Surrogate-model predictions

| Compound | Functional | Remark | Result |
|---|---|---|---|
| hexagonal BN(0001)/cubic SrN2O6(111) | ML-predicted r2SCAN+rVV10 | - | ideal work of separation (W_sep) 0.3 J/m^2 |
| cubic HoHg(110)/rhombohedral IrF3(01-12) | ML-predicted r2SCAN+rVV10 | this method failed a lab check: work of separation | ideal work of separation (W_sep) 3.7 J/m^2 |
| Im-3m Fe(100) on Pm-3m SrMg(100) | ML-predicted r2SCAN+rVV10 | - | ideal work of separation (W_sep) 2.7 J/m^2 |
| cubic HfC(100)/tetragonal Sr2Nb5O9(001) | ML-predicted r2SCAN+rVV10 | - | ideal work of separation (W_sep) 1.2 J/m^2 |
| tetragonal Ni3P(110)/cubic PbS(110) | ML-predicted r2SCAN+rVV10 | this method failed a lab check: work of separation | ideal work of separation (W_sep) 1.3 J/m^2 |
| rhombohedral MoS2(0001)/orthorhombic Mg2PN3(100) | ML-predicted r2SCAN+rVV10 | - | ideal work of separation (W_sep) 0.5 J/m^2 |
| orthorhombic Ta3N5(110)/monoclinic AlGa3N4(010) [wurtzite (11-20)] | ML-predicted r2SCAN+rVV10 | - | ideal work of separation (W_sep) 1.8 J/m^2 |
| tetragonal Ba2SnO4(001)/cubic KTaO3(110) | ML-predicted r2SCAN+rVV10 | - | ideal work of separation (W_sep) 0.5 J/m^2 |
| tetragonal TiAl(101)/rhombohedral B6O(01-12) | ML-predicted r2SCAN+rVV10 | this method failed a lab check: work of separation | ideal work of separation (W_sep) 3.8 J/m^2 |
| cubic Co(110)/cubic HfW2(110) | ML-predicted r2SCAN+rVV10 | - | ideal work of separation (W_sep) 5.1 J/m^2 |
| rhombohedral KNdS2(10-11)/rhombohedral SnSb2Te4(0001) | ML-predicted r2SCAN+rVV10 | - | ideal work of separation (W_sep) 0.2 J/m^2 |
| trigonal Ta2C(0001)/cubic PaIr3(111) | ML-predicted r2SCAN+rVV10 | - | ideal work of separation (W_sep) 5.2 J/m^2 |
| cubic BaNbO3(100)/cubic ZnSe(110) | ML-predicted r2SCAN+rVV10 | this method failed a lab check: work of separation | ideal work of separation (W_sep) 0.8 J/m^2 |
| I4/mmm Hf3Te2(001) on Pnma Ni2Ge(100) | ML-predicted r2SCAN+rVV10 | - | ideal work of separation (W_sep) 1.1 J/m^2 |
| hexagonal MnBi(10-10)/orthorhombic Ca3SiO(110) | ML-predicted r2SCAN+rVV10 | this method failed a lab check: work of separation | ideal work of separation (W_sep) 1.1 J/m^2 |
| hexagonal V2AlC(0001)/tetragonal Sr2Nb5O9(001) | ML-predicted r2SCAN+rVV10 | - | ideal work of separation (W_sep) 2.3 J/m^2 |
| R-3c Ti2O3(0001) on Pm-3m Ni3Ge(111) | ML-predicted r2SCAN+rVV10 | - | ideal work of separation (W_sep) 2.7 J/m^2 |
| film of Zn(0001) on zinc blende-structured BN(110) | ML-predicted r2SCAN+rVV10 | this method failed its lab check | separation work 0.6 J/m^2 |
| tetragonal Pd4S(100)/rhombohedral CdCN2(11-20) | ML-predicted r2SCAN+rVV10 | this method failed a lab check: work of separation | ideal work of separation (W_sep) 1.3 J/m^2 |
| I41/amd MoB(001) on P63/mmc Hf(0001) | ML-predicted r2SCAN+rVV10 | - | ideal work of separation (W_sep) 5 J/m^2 |
| hexagonal Sc5Ge3(0001)/cubic Rh(100) | ML-predicted r2SCAN+rVV10 | - | ideal work of separation (W_sep) 4.2 J/m^2 |
| cubic K(111)/trigonal AgScSe2(0001) | ML-predicted r2SCAN+rVV10 | this method failed a lab check: work of separation | ideal work of separation (W_sep) 1.2 J/m^2 |
| orthorhombic Pd3B(001)/orthorhombic Ir2Si(001) | ML-predicted r2SCAN+rVV10 | - | ideal work of separation (W_sep) 3.8 J/m^2 |
| hexagonal MnBi(10-10)/orthorhombic ZrGe(010) | ML-predicted r2SCAN+rVV10 | - | ideal work of separation (W_sep) 1.5 J/m^2 |
| tetragonal AgAuF4(100)/tetragonal TmOI(001) | ML-predicted r2SCAN+rVV10 | - | ideal work of separation (W_sep) 0.3 J/m^2 |
| cubic Cr(100)/monoclinic Co2Al9(001) | ML-predicted r2SCAN+rVV10 | - | ideal work of separation (W_sep) 3.2 J/m^2 |
| tetragonal CoPt(001)/hexagonal Zn(0001) | ML-predicted r2SCAN+rVV10 | - | ideal work of separation (W_sep) 3.8 J/m^2 |
| hexagonal Mg(0001)/tetragonal CoPt(100) | ML-predicted r2SCAN+rVV10 | - | ideal work of separation (W_sep) 3.6 J/m^2 |
| cubic LaAlO3(110)/rhombohedral RbTmO2(10-14) | ML-predicted r2SCAN+rVV10 | - | ideal work of separation (W_sep) 0.9 J/m^2 |
| Pm-3m TiRe(100) on Pm-3m SrHg(111) | ML-predicted r2SCAN+rVV10 | - | ideal work of separation (W_sep) 2.4 J/m^2 |
| trigonal Ta2N(10-10)/cubic Fe4N(110) | ML-predicted r2SCAN+rVV10 | - | ideal work of separation (W_sep) 4.2 J/m^2 |
| I4/mmm TiAl3(112) on P-6m2 NbN(10-11) | ML-predicted r2SCAN+rVV10 | - | ideal work of separation (W_sep) 3.2 J/m^2 |